Neural-network predictions

Cd4TeOS2 (I-42m), O on S's site, in the growth that favours it most / ML-r²SCAN+rVV10 with HSE06 band edges (remark: further charges may be stable) / formation energy with the Fermi level at midgap 0.50 eV
CdP₂ (P4₃2₁2), substitutional Gd on the Cd site / an ML model of the study of a defect (r²SCAN, against HSE06's band edges) (remark: further charges may be stable) / formation energy of the defect with the Fermi level at mid-gap, under growth conditions that favour it 1.50 eV
Sm₂Ti₂O₅S₂ (I4/mmm), substitutional Mg on the Sm site / an ML model of the study of a defect (r²SCAN, against HSE06's band edges) (remark: further charges may be stable) / formation energy of the defect with the Fermi level at mid-gap, under growth conditions that favour it 1.32 eV
Ag2SiTe2S (I4/mcm), S on Si's site, in the growth that favours it most / ML-r²SCAN+rVV10 with HSE06 band edges (remark: further charges may be stable) / formation energy with the Fermi level at midgap 2.02 eV
SrSe (Fm3̄m), substitutional Y on the Sr site, in the growth limit that most favours this defect / ML-r²SCAN+rVV10 with HSE06 band edges (remark: further charges may be stable) / formation energy with the Fermi level at midgap -0.93 eV
CuMg₂O₃ (C2/m), O vacancy defect, in the growth limit that most favours this defect / ML-r²SCAN with HSE06 band edges (remark: further charges may be stable) / formation energy with the Fermi level at midgap 2.35 eV
BiSb₃Te₆ (P2₁/m), Sb vacancy defect, in the growth limit that most favours this defect / ML-r²SCAN+rVV10 with HSE06 band edges (remark: further charges may be stable) / formation energy with the Fermi level at midgap 0.21 eV
Sr₆YAl(BO₃)₆ (R3̄), O vacancy defect, in the growth limit that most favours this defect / ML-r²SCAN with HSE06 band edges (remark: further charges may be stable) / formation energy with the Fermi level at midgap 1.50 eV
FeSb₄ (C222₁), substitutional Rh on the Fe site, in the growth limit that most favours this defect / ML-r²SCAN with HSE06 band edges (remark: further charges may be stable) / formation energy with the Fermi level at midgap 0.42 eV
C₂H₈AsNO₃ (P2₁), C interstitial / an ML model of the study of a defect (r²SCAN, against HSE06's band edges) (remark: further charges may be stable) / formation energy of the defect with the Fermi level at mid-gap, under growth conditions that favour it 3.78 eV
Ag₂CaSnO₄ (I4̄2m), H at an interstitial site / an ML model of the study of a defect (r²SCAN, against HSE06's band edges) (remark: further charges may be stable) / formation energy of the defect with the Fermi level at mid-gap, under growth conditions that favour it 0.40 eV
Cu₂SiTe₃ (Cc), Na at an interstitial site, in the growth limit that most favours this defect / ML-r²SCAN+rVV10 with HSE06 band edges (remark: further charges may be stable) / formation energy with the Fermi level at midgap 1.58 eV
GaN (P6₃mc), substitutional Mg on the Ga site / an ML model of the study of a defect (r²SCAN, against HSE06's band edges) (remark: further charges may be stable) / formation energy of the defect with the Fermi level at mid-gap, under growth conditions that favour it 0.83 eV
Ag2HgGeTe2O2 (C2), Te vacancy, in the growth that favours it most / ML-r²SCAN+rVV10 with HSE06 band edges (remark: further charges may be stable) / formation energy with the Fermi level at midgap 1.03 eV
AgCd₂InS₄ (I4̄2m), substitutional N on the S site, in the growth limit that most favours this defect / ML-r²SCAN+rVV10 with HSE06 band edges (remark: further charges may be stable) / formation energy with the Fermi level at midgap 3.90 eV
Ag₃InGa₂Se₆ (I4̄), substitutional Cu on the Ga site / an ML model of the study of a defect (r²SCAN+rVV10, against HSE06's band edges) (remark: further charges may be stable) / formation energy of the defect with the Fermi level at mid-gap, under growth conditions that favour it 0.68 eV
BaLaMgTaO₆ (F4̄3m), Ta vacancy defect, in the growth limit that most favours this defect / ML-r²SCAN with HSE06 band edges (remark: further charges may be stable) / formation energy with the Fermi level at midgap 2.57 eV
BiWSbO₆ (Pca2₁), Bi-on-Sb antisite defect, in the growth limit that most favours this defect / ML-r²SCAN with HSE06 band edges (remark: further charges may be stable) / formation energy with the Fermi level at midgap 0.25 eV
Sr2ZnSe2S (Cmc21), Se vacancy, in the growth that favours it most / ML-r²SCAN with HSE06 band edges (remark: further charges may be stable) / formation energy with the Fermi level at midgap 1.60 eV
La₂Ti₂O₇ (P1̄), Pt at an interstitial site, in the growth limit that most favours this defect / ML-r²SCAN with HSE06 band edges (remark: further charges may be stable) / formation energy with the Fermi level at midgap 2.79 eV
BiRuSe (P21/c), F on Se's site, in the growth that favours it most / ML-r²SCAN with HSE06 band edges (remark: further charges may be stable) / formation energy with the Fermi level at midgap 2.28 eV
Y2Te2S (R3m), Br on Te's site, in the growth that favours it most / ML-r²SCAN+rVV10 with HSE06 band edges (remark: further charges may be stable) / formation energy with the Fermi level at midgap -0.36 eV
CaGe2O5 (P-1), interstitial Ca, in the growth that favours it most / ML-r²SCAN with HSE06 band edges (remark: further charges may be stable) / formation energy with the Fermi level at midgap 3.87 eV
ScSbSe₃ (P2₁/m), substitutional Zn on the Sc site, in the growth limit that most favours this defect / ML-r²SCAN+rVV10 with HSE06 band edges (remark: further charges may be stable) / formation energy with the Fermi level at midgap -0.01 eV
Zn₂V₂O₇ (C2/c), Ni at an interstitial site, in the growth limit that most favours this defect / ML-r²SCAN with HSE06 band edges (remark: further charges may be stable) / formation energy with the Fermi level at midgap 0.40 eV
Ca2Cd2As2Te (R-3m), interstitial In / an ML model of the study of a defect (r²SCAN, against HSE06's band edges) (remark: further charges may be stable) / formation energy of the defect with the Fermi level at mid-gap, under growth conditions that favour it 2.46 eV
TiSeS₂ (P2₁/m), S-on-Ti antisite defect, in the growth limit that most favours this defect / ML-r²SCAN+rVV10 with HSE06 band edges (remark: further charges may be stable) / formation energy with the Fermi level at midgap 1.91 eV
SiSeS (C2/m), Al on Si's site, in the growth that favours it most / ML-r²SCAN+rVV10 with HSE06 band edges (remark: further charges may be stable) / formation energy with the Fermi level at midgap 0.34 eV
Al₂In₂Hg₅Au₂Se₁₂ (I4̄), Sn at an interstitial site / an ML model of the study of a defect (r²SCAN, against HSE06's band edges) (remark: further charges may be stable) / formation energy of the defect with the Fermi level at mid-gap, under growth conditions that favour it 0.94 eV
Sm2Zr2O7 (Fd-3m), Sm vacancy, in the growth that favours it most / ML-r²SCAN with HSE06 band edges (remark: further charges may be stable) / formation energy with the Fermi level at midgap 0.85 eV
Zn₃Be₄O₇ (P2₁), O vacancy defect, in the growth limit that most favours this defect / ML-r²SCAN with HSE06 band edges (remark: further charges may be stable) / formation energy with the Fermi level at midgap 1.75 eV
Ba₄ThTi₂O₁₀ (Cmce), O interstitial, in the growth limit that most favours this defect / ML-r²SCAN with HSE06 band edges (remark: further charges may be stable) / formation energy with the Fermi level at midgap 1.29 eV